Estimated by a model fitted to DFT

Calculations on interstitial Ge diffusion in rutile SnO2 (P42/mnm) (q = +4) with surrogate r²SCAN yield a migration barrier of 0.51 eV.
Calculations on V(Ga)-mediated W(Ga) diffusion in GaN (q = -3) with ML-estimated r²SCAN yield a migration barrier of 2.54 eV.
Calculations on interstitial Ge diffusion in Si (q = -2) with estimated r²SCAN yield a migration barrier of 0.79 eV.
Calculations on Fe migration by the interstitial mechanism in Sc2O3 (Ia-3) (bixbyite, charge +2) with ML-predicted r²SCAN yield a migration barrier of 1.39 eV.
With surrogate r²SCAN, we obtain for V(C)-mediated Ag(C) diffusion in rock-salt TaC (Fm-3m) a migration barrier of 4.32 eV.
With ML-predicted r²SCAN, we obtain for vanadium migration by the interstitial mechanism in CdTe (F-43m) (zinc-blende, charge +2) a migration barrier of 0.97 eV.
With ML-r²SCAN, we obtain for interstitial vanadium diffusion in zircon-type ZrSiO4 (I41/amd) (q = +1) a migration barrier of 0.75 eV.
Calculations on V(Ge)-mediated Ag(Ge) diffusion in Ge (q = 0) with ML-r²SCAN yield a migration barrier of 0.92 eV.
With ML-predicted r²SCAN, we obtain for V(Hf)-mediated Lu(Hf) diffusion in monoclinic HfO2 (P21/c) (q = -5) a migration barrier of 2.82 eV.
Calculations on interstitial W diffusion in InP (q = +6) with ML-predicted r²SCAN yield a migration barrier of 2.67 eV.
With estimated r²SCAN, we obtain for Mo migration by the interstitial mechanism in InGaAs2 (P-4m2) (ordered zinc-blende, charge +1) a migration barrier of 0.67 eV.
Calculations on Be migration by the interstitial mechanism in Y3Al5O12 (Ia-3d) (garnet, charge +2) with surrogate r²SCAN yield a migration barrier of 0.86 eV.